compound; space group; system; theory; result
(110)-oriented La2Cu5Ge3 surface; Ibam; -; ML-r²SCAN; ΔE_H* (r2SCAN) -0.54 eV
(0001)-oriented PrPt4C surface; P6/mmm; -; ML-RPBE; hydrogen adsorption energy calculated with the RPBE functional -0.63 eV
(0001)-oriented Ni6Ga surface; R-3m; -; ML-RPBE; carbon adsorption energy calculated with the RPBE functional 2.08 eV
Sc3Pd; Pm-3m; (211) surface; ML-RPBE; carbon adsorption energy calculated with the RPBE functional 0.38 eV
(111)-oriented CaAcIn2 surface; P4_12_12; -; ML-RPBE; ΔE_ads(OH) at the RPBE level -1.79 eV
(111)-oriented TbErCo4 surface; F-43m; -; ML-RPBE; ΔE_ads(CO) at the RPBE level -2.36 eV
(110)-oriented P8Au surface; I4/mmm; -; an ML model of the study of adsorption in HSE06 (starting from r2SCAN's structures); Ead of Cl using HSE06 -0.49 eV
(110)-oriented NiSnP2 surface; I-42d; -; an ML model of the study of adsorption in HSE06 (starting from r2SCAN's structures); Ead of Cl using HSE06 -0.50 eV
(10-13)-oriented Zr4GaC3 surface; P6_3/mmc; -; ML-r²SCAN; ΔE_N* (r2SCAN) -2.38 eV
(11-24)-oriented Ti2PtC surface; P-31c; -; ML-RPBE; hydrogen adsorption energy calculated with the RPBE functional -0.64 eV
(110)-oriented ordered Ga0.5Al0.5Pd surface; Fm-3m; -; an ML model of the study of adsorption in HSE06 (starting from r2SCAN's structures); Ead of O using HSE06 0.09 eV
Ti4BeIr2; Cmcm; (130) surface; an ML model of the study of adsorption in HSE06+D4 (starting from r2SCAN's structures); Cl* adsorption energy ΔE_ads (hybrid DFT, HSE06+D4) -2.91 eV
(100)-oriented V5Te4S4 surface; P-1; -; ML-r²SCAN; adsorption energy of OH calculated with the r²SCAN functional -0.02 eV
Mg4Al3; P6/mmm; (11-22) surface; ML-RPBE; hydrogen adsorption energy calculated with the RPBE functional -0.07 eV
Rh3Cu3Al2; Pmmm; (112) surface; an ML model of the study of adsorption in HSE06+D4 (starting from r2SCAN's structures); S* adsorption energy ΔE_ads (hybrid DFT, HSE06+D4) -1.97 eV
(11-23)-oriented Cr3In2 surface; R-3c; -; ML-RPBE; nitrogen adsorption energy calculated with the RPBE functional -0.93 eV